Estimates for ideal, clean interfaces

estimated r2SCAN+rVV10 gives P6/mmm YGa2(0001) on Pm-3m VRh3(110) a W_sep of 4.11 J/m².
estimated r2SCAN+rVV10 predicts that the bcc Li(110)/cubic Fe3O4(110) interface has a W_sep of 1.94 J/m².
estimated r2SCAN+rVV10 gives the tetragonal Mn2Au(001)/orthorhombic RuGa2(001) interface (remark: this method failed a lab check: work of separation) a W_sep of 2.96 J/m².
estimated r2SCAN+rVV10 predicts that the hexagonal Mg(0001)/Pu2C3-type Y2C3(110) interface has a W_sep of 1.45 J/m².
estimated r2SCAN+rVV10 gives the tetragonal Co2B(110)/hexagonal NbN(10-11) interface a W_sep of 4.07 J/m².
estimated r2SCAN+rVV10 predicts that P21212 Pd7Se4(100) on I41/amd TiO2(112) (remark: this method failed a lab check: work of separation) has a W_sep of 0.74 J/m².
estimated r2SCAN+rVV10 predicts that the orthorhombic ZrSi(001)/monoclinic In2Ge2O7(110) interface (remark: this method failed a lab check: work of separation) has a W_sep of 2.26 J/m².
estimated r2SCAN+rVV10 predicts that the hexagonal Zr5Al3C(10-10)/cubic GaAs(100) interface (remark: this method failed a lab check: work of separation) has a W_sep of 2.44 J/m².